Estimates, from a fitted model

For each compound: ML-estimated band gap [eV]; ML-estimated melting point [K]; ML-estimated Debye temperature [kelvins]
Na6WSe5 is 1.76, 1016, 193
LuMgI3Cl2 is 4.63, 899, 140
Li2Mg2W3O12 is 4.39, 1260, 371
P-3m1 EuBe2Sb2 is 0.61, 1497, 268
C2 Sb0.7Bi6.3O5F11 is 4.08, 948, 229
Zr2Fe2O7 is 2.07, 1985, 562
GaI2.94N0.06O9 is 3.89, 714, 253
Mg2NiH7Ru is 2.47, 994, 501
P-3m1 EuCd1.96Zn0.04Sb2 is 0.49, 1125, 182
Cs9LaY6I30 is 3.57, 1056, 112
AlZnAgTe3 is 2.04, 1175, 196
Ca3ScTaPbO9 is 3.33, 2122, 459
Zr0.1116Hf1.7484TlS4 is 1.59, 1566, 199
Nb4Co2O11 is 2.30, 1760, 486
K2Ca0.01Ni0.99O2 is 2.50, 1144, 278
AgAl0.87Ga0.13O2 is 3.12, 1682, 450